Surrogate-model predictions

estimated HSE06 predicts that the nearest-neighbour configuration of Ga at a site normally held by Si and a single Be atom replacing Si in hafnon, HfSiO4 has an association energy for Be_Si(+1) + Ga_Si(+1) → Be_Si–Ga_Si(+2) of 0.62 eV.
ML-HSE06 predicts that C on N's site next to Mg on Si's site in Si2N2O (space group Cmc21) has a binding energy of the pair in charge state +2 of 2.33 eV.
estimated HSE06 hybrid DFT predicts that a H interstitial defect next to a vanadium interstitial defect in gallium(III) arsenide (remark: shallow levels aren't counted) has a transition level above valence band (+1/0) of 0.59 eV.
ML-estimated r²SCAN gives interstitial vanadium diffusion in rhombohedral AlLaO₃ (space group R3̄c) (q = +5) a migration barrier of 2.66 eV.
ML-estimated HSE06 predicts that a Co atom at an interstitial site beside a S_Si substitution in c-Si (remark: shallow levels aren't counted) has an energy of the +1/0 transition below the conduction band bottom of 0.13 eV.
surrogate HSE06 gives a complex of Sn replacing a Ge atom and a N atom at an interstitial site in SiGe, ordered as zinc blende (the real alloy is random) a stabilization energy of the pair in Sn_Ge(0) + N_i(0) → Sn_Ge–N_i(0) of 0.17 eV.
ML-predicted HSE06 gives the W_Hf-Co_i complex in monoclinic HfO2 (remark: shallow levels aren't counted) a +5/+4 thermodynamic level (from VBM) of 0.96 eV.
ML-predicted HSE06 gives the Be_Si-Ga_C complex in 3C-SiC a neutral-state association energy of 2.88 eV.
surrogate HSE06 predicts that the nearest-neighbour pair of a single As atom replacing In and the V_In defect in zinc-blende InP has a binding energy for all-neutral constituents of 1.66 eV.
surrogate HSE06 gives In on Ti's site next to Mg on Ti's site in anatase TiO2 a E_B (neutral) of 0.45 eV.
ML-HSE06 predicts that substitutional Cl on the O sublattice diffusing with a O vacancy [+3] in zircon, ZrSiO4 has a migration barrier of 2.77 eV.
ML-predicted HSE06 predicts that a complex of Cd replacing an In atom and substitutional Hf on the Ga sublattice in In0.5Ga0.5As, with In and Ga in alternate (001) planes (the real alloy is mostly random) has a binding energy of the neutral pair of 0.92 eV.
estimated r2SCAN gives the Ta_Zn–V_Zn complex carrying total charge -1 in ZnTe (zinc-blende) a migration barrier of 1.64 eV.
estimated HSE06 predicts that an extra Cl atom between lattice sites in the first coordination shell of a vacancy on the Sn sublattice in α-SnO (space group P4/nmm) has a binding energy (positive if they attract) (v_Sn(-2) + Cl_i(+1) + h⁺ → v_Sn–Cl_i(0)) of 1.97 eV.
estimated HSE06 predicts that W occupying one Ga site immediately neighbouring Mo at a site normally held by Ga in β-Ga2O3 (remark: shallow levels aren't counted) has a transition level above valence band (+1/0) of 3.44 eV.
surrogate HSE06 predicts that interstitial H next to interstitial Na in diamond has a binding energy (attraction positive) for H_i(+1) + Na_i(+1) → H_i–Na_i(+2) of -0.66 eV.
ML-HSE06 gives a nearest-neighbor pair of interstitial Be and a Sb_Zr substitution in HfZrO4 (space group Pc) (an ordered alloy) a binding energy with the Fermi level at the host's own trapped hole's level of -0.07 eV.
ML-estimated HSE06 predicts that a nearest-neighbor pair of Y substituting for Ge and substitutional Ni on the Ge sublattice in rutile GeO2 (space group P42/mnm) has a reaction energy gain for Ni_Ge(0) + Y_Ge(-1) → Ni_Ge–Y_Ge(-1) of 0.45 eV.
estimated HSE06 predicts that the K_i-K_i pair in zinc-blende AlAs (space group F-43m) has a defect-pair binding energy for K_i(+1) + K_i(+1) + 2 e⁻ → K_i–K_i(0) of -0.15 eV.
ML-predicted HSE06 gives C on Si's site next to Ta on Si's site in β-Si3N4 (remark: shallow levels aren't counted) a -2/-3 charge-state transition energy above the VBM of 4.78 eV.
ML-predicted HSE06 gives F on the O sublattice immediately neighbouring substitutional Te on the O site in corundum (Al2O3) an energy lowering upon pairing, F_O(-1) + Te_O(0) → F_O–Te_O(-1) of 1.39 eV.
ML-predicted HSE06 predicts that a complex of Ag replacing a Zn atom and a La atom occupying a Zn site in InGaZnO4 (space group P2/m) (an ordered alloy) has a pair binding energy (Ag_Zn(0) + La_Zn(+1) → Ag_Zn–La_Zn(+1)) of 0.15 eV.
estimated HSE06 predicts that In at a site normally held by Y and one In atom in place of a host Y atom side by side in cubic Y2O3 has an association energy for In_Y(0) + In_Y(0) → In_Y–In_Y(0) of 0.1 eV.
estimated HSE06 predicts that B on Ga's site next to Sr on Ga's site in hexagonal GaN (remark: shallow levels aren't counted) has a 0/-1 ionization level above the VBM of 1.04 eV.
ML-estimated HSE06 gives substitutional Li on the B sublattice next to N at a B site in bulk hexagonal BN a binding energy of the 0 complex of 3.21 eV.
estimated HSE06 predicts that the As_Zr-In_Zr complex in monoclinic ZrO2 (space group P21/c) has an association energy for As_Zr(+1) + In_Zr(-1) → As_Zr–In_Zr(0) of 0.42 eV.
ML-estimated HSE06 predicts that the Te-on-Ge substitution and the As-on-Ge substitution on neighbouring sites in germanium has a binding energy (positive if they attract) (between neutral defects) of 0.29 eV.
estimated HSE06 gives the Y_La-Be_i pair in hexagonal La2O3 a binding energy (positive if they attract) (between neutral defects) of 0.18 eV.
surrogate HSE06 gives interstitial P in the -1 charge state in ZnO (wurtzite) a migration enthalpy of 1.21 eV.
ML-predicted r2SCAN predicts that vacancy-mediated copper diffusion in Al (space group Fm-3m) (fcc, on Al's site, paired with a vacancy of Al) has a diffusion barrier of 0.84 eV.
ML-predicted HSE06 gives an In atom occupying a Sn site paired with a Co atom at an interstitial site in rutile SnO2 a stabilization energy of the pair in In_Sn(-1) + Co_i(+2) → In_Sn–Co_i(+1) of 1.16 eV.
ML-HSE06 gives C on the Se sublattice and In at a site normally held by Zn on neighbouring sites in zinc-blende ZnSe (space group F-43m) (remark: shallow levels aren't counted) a transition level below conduction band (+1/0) of 2.27 eV.